Output of a DFT surrogate for known or invented materials.

Pd3B in contact with ZnTe(001) by ML-r2SCAN => interface energy 0.63 J/m²
monoclinic TiZr3Ca4S12 (Cm), (010)-oriented surface, from the bulk band edges by ML-HSE06 => ionization energy 6.28 eV
LaTe(100)/rhombohedral LaAlO3(11-20) interface by ML-r²SCAN+rVV10 with HSE06 band edges (remark: this method failed a lab check) => electron barrier 0.67 eV
Cs2LiRuI6 (P-3m1) by ML-r²SCAN+rVV10 => mean electron mass 3.9 m_e
amorphous Ti12.2Zr10.8Hf7.8La3O66.2 by ML-r²SCAN+rVV10 (remark: a learned potential made the glass) => density 6.01 g/cm³
Ti2AlC(0001)/ThO2(111) interface by ML-r²SCAN+rVV10 with HSE06 band edges (remark: this method failed a lab check) => electron barrier 1.28 eV
crystalline Ru3Rh/a-Al2O3 gate stack, interfacial oxygen 7 nm⁻² by ML-r2SCAN (remark: a learned potential made the glass; this method failed a lab check) => effective work function 6.21 eV
amorphous Ca68Sn32 oxide by ML-r²SCAN+rVV10 (remark: a learned potential made the glass) => density 4.24 g/cm³
Ta5Si3 in contact with AlN(000-1) by ML-r²SCAN with HSE06 band edges (remark: this method failed a lab check) => electron barrier 2.42 eV
tetragonal CuMnSF (P4/nmm), (101)-oriented surface, from the bulk band edges by ML-HSE06 => ionization energy 5.41 eV
cubic Hg3Ca3Na2CsSb3 (F-43m), at 300 kelvin by ML-r²SCAN+rVV10 => isotopically pure lattice thermal conductivity 0.53 W/(m K)
I222 Ag2BaSnS4(001) on Immm CsS(011) by ML-r²SCAN+rVV10 (remark: this method failed a lab check) => work of separation 0.29 J/m²
Cr(111)/AlAs(110) interface by ML-r²SCAN+rVV10 with HSE06 band edges (remark: this method failed a lab check) => electron barrier 0.78 eV
orthorhombic GaBiO3 (Pnma), (100)-oriented surface, from the bulk band edges by ML-HSE06 => ionization energy 6.70 eV
BaInTaO5 (C2/c) by ML-HSE06 => electronic permittivity 3.83
trigonal ZrCaTeO6 (P312) by ML-r2SCAN => electronic permittivity by r2SCAN 3.53
amorphous Al65Sc18Si17 oxynitride with 50% N by ML-r²SCAN+rVV10 (remark: a learned potential made the glass) => density 3.20 g/cm³
amorphous Y23.4Ba20.8O55.8 by ML-r²SCAN+rVV10 (remark: a learned potential made the glass) => formation energy -3.39 eV/atom
monoclinic TaTi5N6 (C2/m), Ti_Ta + Ta_Ti antisite pair, charge: 0 by ML-r2SCAN => energy to exchange two nearby atoms -0.25 eV
Al16Zn10Cd7S44 (Pmmn) by ML-r2SCAN => shear modulus 26.3 GPa
orthorhombic Au17Ag9Gd (Imm2), neutral point defect V(Au), gold chemical potential at its upper limit by ML-r2SCAN => defect formation energy 0.53 eV
TaP(001)/Rb3AuO(110) interface by ML-r²SCAN+rVV10 with HSE06 band edges (remark: this method failed a lab check) => electron barrier 0.42 eV
hexagonal InLa3 (P63/mmc), (10-13)-oriented surface by ML-r2SCAN => work function 2.98 eV
K0.5Na0.5NbO3/PbZrO3 heterojunction on a (001) PbHfO3 substrate by an ML model of a dielectric-dependent hybrid with spin–orbit coupling (remark: this method failed a lab check) => electron barrier from the first layer into the second 1.21 eV
YCuS2(100)/CdTe(100) interface by ML-r²SCAN+rVV10 with HSE06 band edges => valence offset (film less substrate) -0.93 eV
amorphous P30Ca70 by ML-r²SCAN+rVV10 (remark: a learned potential made the glass) => formation energy -0.73 eV/atom
monoclinic C8H4CsNGe2 (P21/c) by ML-r²SCAN+rVV10 => mean electron mass 2.76 m_e
triclinic Zn2Ge3Nb2O13 (P-1), (001)-oriented surface by ML-r2SCAN => ionization energy 7.57 eV
Sb2Te3 monolayer on a Ti2CCl2 electrode by ML-r²SCAN+rVV10 => unrelaxed work of separation 0.22 J/m²
tetragonal Mn2Ag2Ba (I4/mmm) by ML-PBEsol => estimated band gap 0.00 eV
orthorhombic Al6Mo5V (Cmmm) by ML-r2SCAN => plasma frequency 3.93 eV
tetragonal Cu3RhHf8 (P4/mmm) by ML-r2SCAN => energy of formation -0.27 eV/atom